Predictions of a model fitted to DFT for materials that may not exist.

Calculations on a-Al0.41B0.31Ta0.28O1.78 with ML-r2SCAN+rVV10 (remark: a learned potential made the glass) yield a Young's modulus of 88 GPa.

Calculations on barium zinc fluoride (BaZnF4) (space group #62) with ML-r2SCAN yield an electronic permittivity of 2.4.